ML-r2SCAN, quasi-harmonic to first order predicts that Gd1 Sn2 W1 in P4/mmm has a r²SCAN orientation-averaged coefficient of linear thermal expansion at 300 K of 11.2 ppm/°C.
ML-r2SCAN, quasi-harmonic to first order predicts that Nb2SiO7 in Cmc21 has a r²SCAN orientation-averaged coefficient of linear thermal expansion at 300 K of 3.0 ppm/°C.
ML-r2SCAN predicts that Al1 Ge2 Sc1 in P4/mmm has an average linear thermal expansion coefficient at 300 K of 18.4 ppm/°C.
ML-r2SCAN+rVV10 predicts that Cu1 Na2 Se2 in Cmc21 has an average linear thermal expansion coefficient at 300 K of 22.6 ppm/°C.
ML-r2SCAN+rVV10, quasi-harmonic to first order predicts that Al1 Ba2 Ge2 Li1 in Ibam has a r²SCAN orientation-averaged coefficient of linear thermal expansion at 300 K of 16.4 ppm/°C.
ML-r2SCAN, quasi-harmonic to first order gives scandium arsenate in Pnc2 a r²SCAN orientation-averaged coefficient of linear thermal expansion at 300 K of 5.7 ppm/°C.
ML-r2SCAN, quasi-harmonic to first order predicts that Ge2 Mn3 in R-3m has a r²SCAN orientation-averaged coefficient of linear thermal expansion at 300 K of 17.2 ppm/°C.
ML-r2SCAN predicts that Ca2 Np1 O12 V2 Y1 in P21/c has an average linear thermal expansion coefficient at 300 K of 8.7 ppm/°C.
ML-r2SCAN, quasi-harmonic to first order gives HfNbGaC in I-4m2 a r²SCAN orientation-averaged coefficient of linear thermal expansion at 300 K of 6.7 ppm/°C.
ML-r2SCAN, quasi-harmonic to first order predicts that C4 Sc1 Ta1 V1 Y1 in Amm2 has a r²SCAN orientation-averaged coefficient of linear thermal expansion at 300 K of 6.5 ppm/°C.
ML-r2SCAN, quasi-harmonic to first order gives Al6 Cu6 Er1 in Immm a r²SCAN orientation-averaged coefficient of linear thermal expansion at 300 K of 13.1 ppm/°C.
ML-r2SCAN, quasi-harmonic to first order gives Fe1 Ga6 Hf5 in Immm a r²SCAN orientation-averaged coefficient of linear thermal expansion at 300 K of 10.9 ppm/°C.
ML-r2SCAN+rVV10, quasi-harmonic to first order predicts that Au1 Sb1 Se1 in Pmn21 has a r²SCAN orientation-averaged coefficient of linear thermal expansion at 300 K of 11.1 ppm/°C.
ML-r2SCAN, quasi-harmonic to first order predicts that Ba1 F6 La2 O2 Sn1 in P4mm has a r²SCAN orientation-averaged coefficient of linear thermal expansion at 300 K of 17.3 ppm/°C.
ML-r2SCAN+rVV10 gives Al1 Ir1 Mg1 S4 in Imma an average linear thermal expansion coefficient at 300 K of 5.7 ppm/°C.
ML-r2SCAN predicts that MnAl10Co6B2 in Imm2 has an average linear thermal expansion coefficient at 300 K of 9.5 ppm/°C.
ML-r2SCAN, quasi-harmonic to first order predicts that Pd4 Ti3 in I4/mmm has a r²SCAN orientation-averaged coefficient of linear thermal expansion at 300 K of 10.4 ppm/°C.
ML-r2SCAN gives Cu4 O12 Ti3 Zr1 in I4mm an average linear thermal expansion coefficient at 300 K of 7.9 ppm/°C.
ML-r2SCAN, quasi-harmonic to first order predicts that Ag9 Ta2 Zn1 in Fmm2 has a r²SCAN orientation-averaged coefficient of linear thermal expansion at 300 K of 16.1 ppm/°C.
ML-r2SCAN, quasi-harmonic to first order gives Np1 O12 Sc6 in R-3 a r²SCAN orientation-averaged coefficient of linear thermal expansion at 300 K of 7.4 ppm/°C.
ML-r2SCAN+rVV10, quasi-harmonic to first order predicts that SnSeNH in C2/m has a r²SCAN orientation-averaged coefficient of linear thermal expansion at 300 K of 13.9 ppm/°C.
ML-r2SCAN, quasi-harmonic to first order gives Ge3 Ni5 in P-62m a r²SCAN orientation-averaged coefficient of linear thermal expansion at 300 K of 13.7 ppm/°C.
ML-r2SCAN predicts that Ta2GeC in P63/mmc has an average linear thermal expansion coefficient at 300 K of 6.5 ppm/°C.
ML-r2SCAN, quasi-harmonic to first order gives TiSi in P321 a r²SCAN orientation-averaged coefficient of linear thermal expansion at 300 K of 8.4 ppm/°C.